Estimates, from a fitted model

For each compound: ML-estimated thermal conductivity [W/m·K]; ML-estimated mean atomic volume [Å³ per atom]
Mg(PO3)2 = 5.5 11.58
Li2ZrSeO6 = 3.6 10.47
Y2FeO4 = 3.6 13.44
Tl0.0408Cu0.6392Ag0.3InTe2 [#122] = 1.5 30.8
Zr1.12Ir0.98Ga0.72Sb0.18 = 5.5 17.61
Ba2Mg3Zn4Ag3Sb7 = 1.2 25.8
KBiTe2 = 0.78 36.3
Gd6Zr6Ru2Se25 = 1.2 24.4
TeSe2 = 1.6 28.2
NdSbSe2O = 1.5 23.0
Sr8Cr4Sb3As9 = 1.3 26.0
Zr3AlAgS8 = 1.1 21.1
CuBiSF2 [#63] = 0.9 16.08
Br3N = 1.3 29.6
GdHfAgSe4 = 0.9 25.4
Hg2ReCl6 = 0.80 25.9